A fitted model's guesses (not simulated directly):

formula; symmetry; method; estimated band gap [eV]
Al4Sb3P; P-43m; ML-r²SCAN+rVV10; 1.08